Machine-learning estimates for materials that may not exist:

Calculations on CdSnAsP in Cc with ML-DFT (r2SCAN) yield an electronic dielectric constant of 12.7.

With ML-DFT (r2SCAN), we obtain for Pb2BeZr2O7 in P42/mnm an ion-clamped dielectric constant (r²SCAN) of 5.34.

Calculations on Fe9SbRu2O18 in P-1, triclinic with ML-hybrid DFT (HSE06) yield an electronic dielectric constant of 5.95.

Calculations on Zr3Ca2O8 in Pmmn, orthorhombic with ML-DFT (r2SCAN) yield an ion-clamped dielectric constant (r²SCAN) of 3.78.

With ML-DFT (r2SCAN), we obtain for Al4Y3LaO12 in Pm, monoclinic an electronic dielectric constant of 3.98.

With ML-hybrid DFT (HSE06), we obtain for GdNaFr2F6 in Fm-3m, cubic an electronic dielectric constant of 2.29.

Calculations on TaPtSiBO8 in I-4, tetragonal with ML-DFT (r2SCAN) yield an ion-clamped dielectric constant (r²SCAN) of 5.33.

Calculations on Rb2U3O14Te2 in R-3, rhombohedral with ML-DFT (r2SCAN) yield an electronic dielectric constant of 3.77.

With ML-DFT (r2SCAN), we obtain for LaAl(PO4)2 in P-3 an electronic dielectric constant of 3.04.

Calculations on BiCoSbS3 in C2, monoclinic with ML-hybrid DFT (HSE06) yield an electronic dielectric constant of 12.2.

With ML-DFT (r2SCAN), we obtain for AgCo5O8 in I-4m2 an electronic dielectric constant of 8.5.

With ML-DFT (r2SCAN), we obtain for AgSbS3 in R-3 an electronic dielectric constant of 9.9.

Calculations on C13H13NO in P-1, triclinic with ML-DFT (r2SCAN) yield an electronic dielectric constant of 2.94.

With ML-r2SCANh, we obtain for Gd2CN3I in Cmmm, orthorhombic an electronic dielectric constant of 5.08.

With ML-DFT (r2SCAN), we obtain for Sr3Y4O9 in R3 an ion-clamped dielectric constant (r²SCAN) of 3.65.

With ML-hybrid DFT (HSE06), we obtain for Cu3V3Ba3H2S10O4 in P4_2/mmc, tetragonal an electronic dielectric constant of 5.06.

Calculations on W6SeSO24 in P1 with ML-DFT (r2SCAN) yield an ion-clamped dielectric constant (r²SCAN) of 5.47.

Calculations on ZnSr4PSI8Cl in P-1, triclinic with ML-DFT (r2SCAN) yield an ion-clamped dielectric constant (r²SCAN) of 3.95.

Calculations on IrZn4Ho8Ba7O25 in P-1, triclinic with ML-r2SCAN and HSE06 yield an electronic dielectric constant of 3.97.

With ML-hybrid DFT (HSE06), we obtain for ScH3Hf3O6 in Cmmm, orthorhombic an electronic dielectric constant of 4.26.

Calculations on CeBaAs2 in R-3m, rhombohedral with ML-DFT (r2SCAN) yield an ion-clamped dielectric constant (r²SCAN) of 13.7.

Calculations on ordered Cd0.25Zn0.75O in Pmn2_1, orthorhombic with ML-hybrid DFT (HSE06) yield an electronic dielectric constant of 4.06.

Calculations on Li4Co5GeP10O34 in Pc with ML-HSE06, on the structure from r2SCAN+U yield an electronic dielectric constant of 2.71.

With ML-DFT (r2SCAN), we obtain for Zn8TiSn15O40 in Cm an electronic dielectric constant of 4.05.

Calculations on ZnCN2 in R-3m, rhombohedral with ML-DFT (r2SCAN) yield an electronic dielectric constant of 4.59.

Calculations on 6H hexagonal perovskite WFe2Ba3O9 with ML-hybrid DFT (HSE06) yield an electronic dielectric constant of 4.75.

With ML-hybrid DFT (HSE06), we obtain for InLaF6 in Fm-3m, cubic an electronic dielectric constant of 1.90.

With ML-DFT (r2SCAN), we obtain for NaHg(NO3)Cl2 in P63/mmc an electronic dielectric constant of 2.71.

With ML-hybrid DFT (HSE06), we obtain for MgCaBaAs2 in Cmc2_1, orthorhombic an electronic dielectric constant of 7.86.

With ML-hybrid DFT (HSE06), we obtain for N2S3O5 in P2_1/c, monoclinic an electronic dielectric constant of 2.79.

With ML-HSE06, on the structure from r2SCAN+U, we obtain for ZnMnO3 in P4/n an electronic dielectric constant of 5.18.

Calculations on ScP2 in P4_32_12, tetragonal with ML-hybrid DFT (HSE06) yield an electronic dielectric constant of 12.3.